Machine-learning estimates for materials that may not exist (not first-principles results):

Within ML-DFT (r2SCAN), tetragonal AgAu2Ga (P4/mmm, no. 123) is found to have an estimated VBM–CBM gap of 0.00 eV.
Within ML-DFT (r2SCAN), ZrSi3 on amorphous ZrO2 (remark: a learned potential made the glass) is found to have a work of separation with slabs frozen at the interface geometry of 1.78 J/m2.